Output of a DFT surrogate for possibly hypothetical materials (not calculations)

ML-r2SCAN+rVV10 with HSE06 band edges predicts that In (101) on Sm2O2S (01-11) (remark: this method failed a lab check; 4f levels left out) has a Schottky barrier height for holes of 2.6 eV.

ML-r2SCAN+rVV10 with HSE06 band edges gives PtTe (0001) on K2Te (111) (remark: this method failed a lab check) a Schottky barrier height for holes of 0.5 eV.

ML-r2SCAN+rVV10 with HSE06 band edges gives TiRu (111) on SrAs (10-10) (remark: this method failed a lab check) a Schottky barrier height for holes of 0.7 eV.

ML-r2SCAN+rVV10 with HSE06 band edges gives TiN (100) on BaTiF6 (11-20) (remark: this method failed a lab check) a Schottky barrier height for holes of 6.0 eV.

ML-r2SCAN+rVV10 with HSE06 band edges gives TaO2 (100) on BiGaO3 (100) (remark: this method failed a lab check) a Schottky barrier height for holes of 2.8 eV.

ML-r2SCAN+rVV10 with HSE06 band edges gives Ni3N (0001) on RbN3 (001) (remark: this method failed a lab check) a Schottky barrier height for holes of 2.5 eV.

ML-r2SCAN+rVV10 with HSE06 band edges gives Ag3Sn (001) on B (10-11) (remark: this method failed a lab check) a Schottky barrier height for holes of 0.4 eV.

ML-r2SCAN+rVV10 with HSE06 band edges gives V3Sb (111) on RuSi (100) (remark: this method failed a lab check) a Schottky barrier height for holes of 0.2 eV.

ML-r2SCAN+rVV10 with HSE06 band edges predicts that Th (111) on WO3 (001) (remark: this method failed a lab check) has a Schottky barrier height for holes of 2.5 eV.

ML-r2SCAN+rVV10 with HSE06 band edges predicts that Ta2Te3 (20-1) on SnF4 (001) (remark: this method failed a lab check) has a Schottky barrier height for holes of 5.4 eV.

ML-r2SCAN+rVV10 with HSE06 band edges predicts that Mn2Au (001) on BeS (110) (remark: this method failed a lab check) has a Schottky barrier height for holes of 2.6 eV.

ML-r2SCAN+rVV10 with HSE06 band edges predicts that LaCu2 (10-10) on Bi2Se3 (0001) (remark: this method failed a lab check) has a Schottky barrier height for holes of 0.9 eV.

ML-r2SCAN+rVV10 with HSE06 band edges predicts that R32 Ni3Se2(10-11) on R-3m Ba3As2O8(0001) (remark: this method failed a lab check) has a Schottky barrier height for holes of 2.2 eV.

ML-r2SCAN+rVV10 with HSE06 band edges gives InTe (100) on CaHBr (001) (remark: this method failed a lab check) a Schottky barrier height for holes of 2.9 eV.

ML-r2SCAN+rVV10 with HSE06 band edges predicts that Pmmn CuTe(001) on P-1 HfZrO4(110) [baddeleyite (110)] (remark: this method failed a lab check) has a Schottky barrier height for holes of 1.9 eV.

ML-r2SCAN+rVV10 with HSE06 band edges gives Au (110) on ZnGa2O4 (111) (remark: this method failed a lab check) a Schottky barrier height for holes of 2.5 eV.

ML-r2SCAN+rVV10 with HSE06 band edges predicts that Cu6Sn5 (001) on CrN (100) (remark: this method failed a lab check) has a Schottky barrier height for holes of 1.1 eV.

ML-r2SCAN+rVV10 with HSE06 band edges predicts that β-W (100) on CdTe (110) (remark: this method failed a lab check) has a Schottky barrier height for holes of 1.3 eV.

ML-r2SCAN+rVV10 with HSE06 band edges predicts that Fm-3m Ir(100) on R3m Sb2TeSe2(0001) (remark: this method failed a lab check) has a Schottky barrier height for holes of 0.5 eV.

ML-r2SCAN+rVV10 with HSE06 band edges predicts that V3B4 (001) on ZnSe (110) (remark: this method failed a lab check) has a Schottky barrier height for holes of 1.8 eV.

ML-r2SCAN+rVV10 with HSE06 band edges predicts that P63/mmc PdTe(10-10) on Pmc21 AlInN2(010) [wurtzite (10-10)] (remark: this method failed a lab check) has a Schottky barrier height for holes of 1.6 eV.

ML-r2SCAN+rVV10 with HSE06 band edges predicts that P63/mmc Zr(0001) on I41/a NbO2(100) (remark: this method failed a lab check) has a Schottky barrier height for holes of 1.2 eV.

ML-r2SCAN+rVV10 with HSE06 band edges gives PrH2 (111) on MgWO4 (010) (remark: this method failed a lab check; 4f levels left out) a Schottky barrier height for holes of 4.5 eV.

ML-r2SCAN+rVV10 with HSE06 band edges gives Pd2B (101) on K2HgO2 (001) (remark: this method failed a lab check) a Schottky barrier height for holes of 1.0 eV.